Estimated by a model fitted to DFT

{"formula": "orthorhombic V2C(111) deposited on tetragonal NbPd3(112)", "xc": "ML-estimated r2SCAN+rVV10", "work of separation (WoS) [J m⁻²]": 3.8}
{"formula": "rock salt-type TaN(110)/AgMg(110) interface", "xc": "ML-estimated r2SCAN+rVV10", "remark": "this method has passed no lab check, and failed one on pairs that react", "interfacial cleavage energy [J m⁻²]": 2.8}
{"formula": "α-W(111) deposited on B2 TbMg(110)", "xc": "ML-estimated r2SCAN+rVV10", "work of separation (WoS) [J m⁻²]": 3.2}
{"formula": "L21 Co2MnGe(100) deposited on L10 NbIr(101)", "xc": "ML-estimated r2SCAN+rVV10", "work of separation (WoS) [J m⁻²]": 4.7}
{"formula": "tetragonal Cr5B3(112) deposited on trigonal La2O2Se(01-11)", "xc": "ML-estimated r2SCAN+rVV10", "remark": "this method failed a lab check: work of separation", "work of separation (WoS) [J m⁻²]": 1.8}
{"formula": "Ta2Si(112)/Ir(111) interface", "xc": "ML-estimated r2SCAN+rVV10", "remark": "this method has passed no lab check, and failed one on pairs that react", "interfacial cleavage energy [J m⁻²]": 5.1}
{"formula": "cubic CdTe(111)B deposited on trigonal SrMg2N2(0001)", "xc": "ML-estimated r2SCAN+rVV10", "work of separation (WoS) [J m⁻²]": 0.8}
{"formula": "BeAl2O4(100)/La(111) interface", "xc": "ML-estimated r2SCAN+rVV10", "remark": "this method failed a lab check: a work of adhesion's change between two substrates", "interfacial cleavage energy [J m⁻²]": 2.5}